Output of a DFT surrogate for materials that may not exist (not first-principles results):

[ML-r2SCAN+rVV10] amorphous Ti30Nb29Al26Hf15 oxide (remark: a learned potential made the glass): energy of formation from the elements = -3.20 eV/atom
[ML-r2SCAN+rVV10] amorphous Si82Nb18 oxide (remark: a learned potential made the glass): energy of formation from the elements = -2.94 eV/atom